{"formula": "Cu28Ni", "sg": "I-43m, No. 217", "xc": "ML-r2SCAN", "maximum magnetic moment on an individual atom [Bohr magnetons]": 0.5}
{"formula": "Mg7CuAsPd5Pt", "sg": "P-42m, No. 111", "xc": "ML-r2SCAN", "bare Drude plasma energy [eV]": 5.5}
{"formula": "Cs5Rb3F8", "sg": "R-3m, No. 166", "xc": "ML-r2SCAN", "C44 [GPa]": 11}
{"formula": "YRhIn2", "sg": "P4/mmm", "xc": "ML-r2SCAN", "T_lum (film thickness 10 nm) [%]": 27}